Crystal  Method  Remark  Estimated optical gap E_opt from Tauc extrapolation [eV]
amorphous Se68Si20Te12  ML-r2SCAN with HSE06's shift  a learned potential made the glass; this method failed a lab check  1.46
amorphous Hf70Si23Mg7 oxide  ML-r2SCAN with HSE06's shift  a learned potential made the glass; this method failed a lab check  5.72
amorphous Sr46Ti45Ta9 oxide  ML-r2SCAN with HSE06's shift  a learned potential made the glass; this method failed a lab check  4.63
amorphous Ag5S20Se68Sn7  ML-r2SCAN with HSE06's shift  a learned potential made the glass; this method failed a lab check  1.14
amorphous Ti0.58Zr0.42O2  ML-r2SCAN with HSE06's shift  a learned potential made the glass; this method failed a lab check  4.17
amorphous Na0.8Al0.16Zr0.02Ti0.02O0.72  ML-r2SCAN with HSE06's shift  a learned potential made the glass; this method failed a lab check  3.61
amorphous Nb0.51Pb0.49O1.765  ML-r2SCAN with HSE06's shift  a learned potential made the glass; this method failed a lab check  3.76
amorphous Y0.42W0.39Ti0.19O2.18  ML-r2SCAN with HSE06's shift  a learned potential made the glass; this method failed a lab check  4.27